Machine-learning estimates, not calculations

ML-predicted HSE06 gives V_C-mediated As_C diffusion in 3C-SiC (1- charge state) a migration barrier of 4.5 eV. ML-estimated HSE06 gives a vacancy–Cl defect pair (V_Ga–Cl_N) in α-GaN a binding energy Eb (Cl_N⁺² + V_Ga⁻¹ -> (Cl_N–V_Ga)⁺¹, positive = bound) of 3.22 eV. ML-predicted HSE06 gives Pdᵢ migration in wurtzite AlN (1+ charge state) a migration barrier of 1 eV.